ML estimates for possibly hypothetical materials (not simulated directly):

1. junction between Al₀.₃₁₂₅Ga₀.₆₈₇₅As₀.₆₂₅Sb₀.₃₇₅ and Si, strained to Ge (001): ML-HSE06 with spin–orbit coupling (remark: this method failed a lab check) VBM of the first layer relative to the second layer 0.43 eV
2. junction between AlAs₀.₁₈₇₅Sb₀.₈₁₂₅ and Al₀.₂₅Ga₀.₇₅As₀.₂₅Sb₀.₇₅, strained to InP₀.₉₃₇₅Sb₀.₀₆₂₅ (001): ML-HSE06 with spin–orbit coupling (remark: this method failed a lab check) VBM of the first layer relative to the second layer -0.28 eV
3. junction between ZnS₀.₃₇₅Te₀.₆₂₅ and InP, strained to InP (001): ML-HSE06 with spin–orbit coupling (remark: this method failed a lab check) VBM of the first layer relative to the second layer 0.20 eV
4. junction between Al₀.₃₇₅Ga₀.₆₂₅As and ZnSe₀.₃₇₅Te₀.₆₂₅, strained to AlAs (001): ML-HSE06 with spin–orbit coupling (remark: this method failed a lab check) VBM of the first layer relative to the second layer -0.15 eV
5. In0.125Al0.625Ga0.25N/Al0.1875Ga0.8125N on In0.375Ga0.625N(0001): ML-HSE06 with spin–orbit coupling (remark: this method failed a lab check) VBM of the first layer relative to the second layer -0.18 eV
6. In0.5625Al0.125Ga0.3125Sb/In0.75Ga0.25As0.5P0.5 on GaAs(001): ML-HSE06 with spin–orbit coupling (remark: this method failed a lab check) VBM of the first layer relative to the second layer 1.29 eV
7. junction between In₀.₈₇₅Ga₀.₁₂₅P and In₀.₃₁₂₅Ga₀.₆₈₇₅As, strained to GaP (001): ML-HSE06 with spin–orbit coupling (remark: this method failed a lab check) VBM of the first layer relative to the second layer -0.49 eV
8. junction between GaAs₀.₈₇₅P₀.₁₂₅ and In₀.₃₇₅Al₀.₆₂₅As₀.₈₁₂₅P₀.₁₈₇₅, strained to InP (001): ML-HSE06 with spin–orbit coupling (remark: this method failed a lab check) VBM of the first layer relative to the second layer 0.49 eV
9. junction between In₀.₄₃₇₅Al₀.₅₆₂₅As and Al₀.₁₂₅Ga₀.₈₇₅As, strained to GaAs (001): ML-HSE06 with spin–orbit coupling (remark: this method failed a lab check) VBM of the first layer relative to the second layer -0.09 eV
10. junction between In₀.₅Ga₀.₅As and In₀.₈₇₅Ga₀.₁₂₅As₀.₅₆₂₅Sb₀.₄₃₇₅, strained to GaAs (001): ML-HSE06 with spin–orbit coupling (remark: this method failed a lab check) VBM of the first layer relative to the second layer -0.71 eV
11. junction between In₀.₅₆₂₅Al₀.₄₃₇₅P and GaAs₀.₇₅Sb₀.₂₅, strained to GaAs₀.₁₂₅Sb₀.₈₇₅ (001): ML-HSE06 with spin–orbit coupling (remark: this method failed a lab check) VBM of the first layer relative to the second layer -0.77 eV
12. In0.875Ga0.125P/InAs on InP(001): ML-HSE06 with spin–orbit coupling (remark: this method failed a lab check) VBM of the first layer relative to the second layer -0.54 eV
13. In0.8125Ga0.1875P/In0.3125Al0.6875As0.3125P0.6875 on GaAs(001): ML-HSE06 with spin–orbit coupling (remark: this method failed a lab check) VBM of the first layer relative to the second layer 0.27 eV
14. junction between In₀.₁₈₇₅Al₀.₁₂₅Ga₀.₆₈₇₅As and Al₀.₄₃₇₅Ga₀.₅₆₂₅As₀.₇₅Sb₀.₂₅, strained to GaAs (110): ML-HSE06 with spin–orbit coupling (remark: this method failed a lab check) VBM of the first layer relative to the second layer -0.17 eV
15. junction between Cd₀.₅₆₂₅Mg₀.₄₃₇₅Se₀.₆₈₇₅Te₀.₃₁₂₅ and In₀.₁₂₅Al₀.₁₂₅Ga₀.₇₅Sb, strained to InP (001): ML-HSE06 with spin–orbit coupling (remark: this method failed a lab check) VBM of the first layer relative to the second layer -1.48 eV
16. In0.1875Ga0.8125As0.1875Sb0.8125/In0.25Ga0.75As on GaSb(001): ML-HSE06 with spin–orbit coupling (remark: this method failed a lab check) VBM of the first layer relative to the second layer 0.24 eV
17. junction between In₀.₃₇₅Ga₀.₆₂₅As₀.₀₆₂₅Sb₀.₉₃₇₅ and In₀.₁₈₇₅Al₀.₀₆₂₅Ga₀.₇₅As₀.₁₂₅Sb₀.₈₇₅, strained to In₀.₃Ga₀.₇As (110): ML-HSE06 with spin–orbit coupling (remark: this method failed a lab check) VBM of the first layer relative to the second layer 0.17 eV
18. junction between ZnSe and Al₀.₅₆₂₅Ga₀.₄₃₇₅As, strained to GaAs (001): ML-HSE06 with spin–orbit coupling (remark: this method failed a lab check) VBM of the first layer relative to the second layer -0.66 eV
19. In0.1875Al0.1875Ga0.625As/AlAs0.8125P0.1875 on InP(110): ML-HSE06 with spin–orbit coupling (remark: this method failed a lab check) VBM of the first layer relative to the second layer 0.43 eV
20. In0.25Ga0.75As0.1875Sb0.8125/Al0.75Ga0.25As on GaAs(001): ML-HSE06 with spin–orbit coupling (remark: this method failed a lab check) VBM of the first layer relative to the second layer 1.53 eV
21. Si0.9375Sn0.0625/In0.125Ga0.875As on Si0.8125Ge0.1875(001): ML-HSE06 with spin–orbit coupling (remark: this method failed a lab check) VBM of the first layer relative to the second layer -0.30 eV
22. junction between CdSe₀.₈₁₂₅Te₀.₁₈₇₅ and Cd₀.₈₇₅Mg₀.₁₂₅Se, strained to GaAs₀.₈₇₅P₀.₁₂₅ (001): ML-HSE06 with spin–orbit coupling (remark: this method failed a lab check) VBM of the first layer relative to the second layer 0.45 eV
23. junction between GaAs₀.₄₃₇₅Sb₀.₅₆₂₅ and In₀.₈₁₂₅Al₀.₁₈₇₅As₀.₈₁₂₅Sb₀.₁₈₇₅, strained to InAs₀.₆₂₅Sb₀.₃₇₅ (001): ML-HSE06 with spin–orbit coupling (remark: this method failed a lab check) VBM of the first layer relative to the second layer 0.39 eV
24. junction between Al₀.₆₈₇₅Ga₀.₃₁₂₅N and Mg₀.₁₂₅Cd₀.₁₈₇₅Zn₀.₆₈₇₅O, strained to GaN (0001): ML-HSE06 with spin–orbit coupling (remark: this method failed a lab check) VBM of the first layer relative to the second layer -0.44 eV